Estimates, from a fitted model

Columns: ML-estimated ΔH_f [eV/atom]; ML-estimated fusion temperature [kelvins]; ML-estimated thermal conductivity λ [W/(m K)]
Mn₂Cu₃Si: -0.13 1313 20.7
CuH6O7Se: -0.96 557 2.06
Si₃Mo: -0.35 1936 15.9
Ca₃Lu₈Ti₃O₂₁: -3.66 2332 1.89
Na₂GeN₂O₆: -1.04 682 2.00
TmMg₂: -0.10 1163 21.4
EuB₄Se₇: -0.61 1101 2.34
LaPt0.0947Au0.8523Sb2: -0.84 1401 10.2